Estimated by a model fitted to DFT

| Compound | Method | Remark | W_sep [J/m2] |
|---|---|---|---|
| hexagonal LaCu₂(0001)/hexagonal Sr₃GaN₃(0001) | surrogate r2SCAN+rVV10 | this method failed a lab check: work of separation | 1.76 |
| Pm-3m Ni3Ge(110) on P63/mmc Hf2S(0001) | surrogate r2SCAN+rVV10 | - | 5.18 |
| orthorhombic TiGe₂(010)/L12 ThRh₃(111) | surrogate r2SCAN+rVV10 | - | 3.34 |
| Cr(110) on Ta3N5(110) (pseudobrookite structure) | surrogate r2SCAN+rVV10 | this method failed its lab check | 2.67 |
| P63/mmc Co(10-11) on R-3c AlF3(0001) | surrogate r2SCAN+rVV10 | this method failed a lab check: work of separation | 0.47 |
| P63/mmc Nb4AlC3(0001) on R-3m BaTiF6(11-20) | surrogate r2SCAN+rVV10 | this method failed a lab check: work of separation | 0.61 |
| tetragonal Co₂B(110)/monoclinic MgWO₄(111̄) | surrogate r2SCAN+rVV10 | this method failed a lab check: work of separation | 1.62 |
| TiAl(101) on Mo2B(101) (CuAl2 structure) | surrogate r2SCAN+rVV10 | this method has passed no lab check, and failed one on pairs that react | 4.1 |
| Pnma PtSi(011) on Pna21 BeSiN2(100) | surrogate r2SCAN+rVV10 | this method failed a lab check: work of separation | 2.31 |
| Fd-3m LiZn(111) on R-3m RbNdSe2(0001) | surrogate r2SCAN+rVV10 | this method failed a lab check: work of separation | 0.49 |
| B2 NdCd(111)/hexagonal LiPd(101̄1) | surrogate r2SCAN+rVV10 | - | 2.19 |
| P63/mmc Hf(0001) on F-43m GaSb(111)B | surrogate r2SCAN+rVV10 | this method failed a lab check: work of separation | 2.95 |